CaAlZn intermetallic (Pnma, no. 62), (2 1 0) facet by ML-DFT (r2SCAN) -> WF 3.37 eV
LiCoIn₂ intermetallic (P1, no. 1), (1 1 1) facet by ML-DFT (r2SCAN) -> WF 3.59 eV